Estimated by a model fitted to DFT

tetragonal Cu₂CdGeSe₄(001) covered by tetragonal InPS₄(100) by ML-predicted r2SCAN+rVV10 => ideal work of separation (W_sep) 0.27 J/m^2
hexagonal Ru(101̄0) covered by face-centered cubic Rh(110) by ML-predicted r2SCAN+rVV10 => ideal work of separation (W_sep) 4.81 J/m^2
Pm-3m ThRh3(100) on Cmcm YSi(111) by ML-predicted r2SCAN+rVV10 => ideal work of separation (W_sep) 4.03 J/m^2
cubic YP(100) covered by Cu3Au-type HfIr₃(111) by ML-predicted r2SCAN+rVV10 => ideal work of separation (W_sep) 2.77 J/m^2